Predictions of a model fitted to DFT.

With ML-r²SCAN, we obtain for GaCl₃ (Pnma, orthorhombic) (calculated at 300 K) a frequency below which heat is carried (50%) of 28 cm-1. Calculations on Hf3TiSi4O16 (P-4m2) (at 300 K) with ML-r²SCAN yield a frequency below which heat is carried (50%) of 82 cm-1. With ML-r²SCAN, we obtain for NZP-type SrZr₄P₆O₂₄ (calculated at 300 K) a frequency below which heat is carried (50%) of 89 cm-1. Calculations on Bi₂Li₄O₅ (Pnna, orthorhombic) (calculated at 300 K) with ML-r²SCAN yield a frequency below which heat is carried (50%) of 35 cm-1.